Values estimated by a neural network for real and hypothetical materials (not first-principles results):

AgPd<sub>2</sub>F<sub>5</sub> (space group C2/m) by ML-r2SCAN → shear modulus 11 GPa
K<sub>2</sub>VSbS<sub>5</sub> (space group P2<sub>1</sub>/m), (10-3) face by ML-r2SCAN → surface formation energy 0.2 J m⁻²
largely disordered MgRu–a-Al<sub>2</sub>O<sub>3</sub> interface by ML-r2SCAN (remark: a learned potential made the glass) → W<sub>sep</sub> (unrelaxed) 3.3 J m⁻²
Y<sub>2</sub>PdCu<sub>3</sub>Al<sub>4</sub> (space group P-4m2) by ML-r2SCAN → K<sub>0</sub> 105 GPa